Machine-learning estimates (not simulated directly):

When the a-Al<sub>2</sub>O<sub>3</sub>–Zr<sub>3</sub>Ru interface is calculated with ML-r2SCAN (remark: a learned potential made the glass; this method failed a lab check), the effective work function is 3.66 eV. When CoPtSi [P2<sub>1</sub>/m] is calculated with ML-r2SCAN, the plasma frequency is 3.81 eV. When the (221) surface of BaS [Pm-3m] is calculated with ML-r²SCAN+rVV10, the ionization potential is 4.02 eV. When Rh(111) on In2O3(110) (bixbyite structure) is calculated with ML-r²SCAN+rVV10 with HSE06 band edges, the electron barrier is 0.09 eV.